Calculated results with some random noise added

[approximate HSE06] monoclinic HfO2, Ti on Hf's site next to interstitial O: stabilization energy of the pair in Ti_Hf(0) + O_i(+1) → Ti_Hf–O_i(+1) = 0.15 eV